Machine-learning estimates for known or invented materials (not calculations).

## ScSnSbO6 (space group Pc)
ML-r²SCAN results
average LTC at 300 K excluding isotope scattering, from r2SCAN Boltzmann transport calculations: 19 W m⁻¹ K⁻¹

## MgHg2ZnS4(0 0 1) (space group I-42m, No. 121), from the bulk band edges
ML-r2SCAN+rVV10 results
ionization potential (IP): 6.0 eV

## WO3(001)/BaO(100) junction
ML-r2SCAN+rVV10 results
remark: this method failed a lab check
work of separation: 0.6 J/m²

## interface of BaTi0.25Zr0.75O3 with CaTi0.75Zr0.25O3, (001) orientation, at the in-plane lattice constant of SrTiO3
an ML model of a dielectric-dependent hybrid + SOC results
remark: this method failed a lab check
valence band offset ΔEv (positive if lower in CaZr0.25Ti0.75O3): 0.0 eV